| Crystal | Space group | System | Method | Remark | Result |
|---|---|---|---|---|---|
| Pa3Co3Sb4 | I-43d | Co_i migration, ion charge: 2, path: the easiest | ML-HSE06 on a learned potential's paths | - | migration energy barrier 0.87 eV |
| CaNb5Cu6BiAs4 | P-3m1 | - | ML-r²SCAN | - | shear modulus 56 GPa |
| Zn0.875Mg0.125S0.9375Te0.0625–Ge0.28125Si0.71875 heterointerface, pseudomorphic on Si(001) | - | - | ML-HSE06 + spin-orbit coupling | this method failed a lab check | conduction band offset Ec(Si0.71875Ge0.28125) − Ec(Zn0.875Mg0.125S0.9375Te0.0625) -0.26 eV |
| SrFeBAs2O8(OH)2 | P-1 | - | ML-HSE06 | - | estimated energy band gap 4.19 eV |
| AlP0.0625As0.9375–Ga0.4375Al0.5625As heterointerface, pseudomorphic on InAs(001) | - | - | ML-HSE06 + spin-orbit coupling | this method failed a lab check | conduction band offset Ec(Al0.5625Ga0.4375As) − Ec(AlAs0.9375P0.0625) 0.04 eV |
| TiVIr4Zn2 | P4/mmm | - | ML-r²SCAN | - | plasma frequency 2.95 eV |
| K3NiNp2O9 | Cmcm | - | ML-r²SCAN | - | E_form -2.50 eV atom⁻¹ |
| In6Se3S2 | R-3m | (01-18) surface | ML-r²SCAN | - | workfunction 4.16 eV |